According to ML-r²SCAN+rVV10 with HSE06 band edges, SmSF(001) deposited on Ag₂ZnSiS₄(010) (remark: 4f levels left out) has a hole barrier from SmSF into Ag₂ZnSiS₄ of -0.56 eV.

According to ML-r²SCAN with HSE06 band edges, an IrO₂ contact to Si(001), with In segregation (remark: this method failed a lab check) has an n-type Schottky barrier height of 0.60 eV.

At the ML-r2SCAN level, La and Ba on each other's sites in LaBaCa2 (P4/mmm) (charge: 0) shows a site-exchange energy for two neighboring atoms of -0.06 eV.

According to ML-r2SCAN, V₉Ac₆Na₅As₂₀ (#5) has a predicted E_gap of 0.00 eV.

According to ML-r2SCAN, one rhodium and one scandium atom with their lattice sites swapped in Rh₂Sc (#62) (charge: 0) has a site-exchange energy for two neighboring atoms of 2.24 eV.

At the ML-r2SCAN level, GaY₂Si₂ (#71) shows a predicted E_gap of 0.00 eV.

According to ML-RPBE, a (011) slab of Au₃Rh₂Zn₁₈Y₄ (#71) has a RPBE ΔE_ads(*N) of -0.21 eV.

At the ML-r2SCAN level, Be5Ta4O15 (P-42m) shows an orientation-averaged linear expansion coefficient α(300 K) of 3.5 10⁻⁶/K.